Estimates, from a fitted model

Columns: ML-estimated out-of-plane lattice constant [Angstrom]; ML-estimated shear modulus [GPa]
GeIrO4 (I4_1/amd, no. 141), 5.39, 96
PrAl3Si2 (P6_3/m, no. 176), 8.00, 47.6
AgNiIn (P6_3/mmc, no. 194), 5.68, 35.3
Hf3AlC2 (P63/mmc), 19.53, 122
La4GaSbTe9 (P4_32_12, no. 96), 10.09, 20.9
CaFe3Si (I4/mmm), 8.43, 53
CoTa1.75Nb0.25O6 (P4_2/mnm, no. 136), 9.11, 88
La9Ta5O5 (P4/n, no. 85), 6.00, 33.1